Surrogate-model predictions

| Formula | Theory | Work of separation [J/m²] |
|---|---|---|
| WTe2 (001) (Pmn21) on an YSi2 (101) (I41/amd) substrate | ML-r²SCAN+rVV10 | 0.81 |